ML-r²SCAN+U+rVV10 gives Cs2CdF6 (space group I4/mmm) a hole mass of 8.1 m_e.

ML-DFT (r2SCAN) gives Sr₆Ge₆WO₂₁ (space group No. 4) a hole mass of 15.3 m_e.